Rough figures, taken from calculations and perturbed at random

- HfSiO4 (space group I41/amd), La on Hf's site next to interstitial H: approximate HSE06 hybrid DFT transition level below conduction band (+1/0) 6.82 eV
- alpha-quartz SiO2 (space group P3221), C on O's site next to interstitial K: approximate HSE06 hybrid DFT (remark: C_O–K_i(+2) may not be converged) transition level below conduction band (+2/+1) 6.13 eV